Properties predicted by machine learning for real and hypothetical materials

According to ML-r²SCAN+rVV10, a pair of P_S and S_P antisite defects in Ca₂Mg₂SnP₂S₁₀ [Pban] (charge: 0) has an energy to exchange two nearby atoms of 3.39 eV.
At the ML-DFT (r2SCAN) level, Co and Si on each other's sites in La2CoSi3 [P6/mmm] (charge: 0) shows an energy to exchange two nearby atoms of 1.50 eV.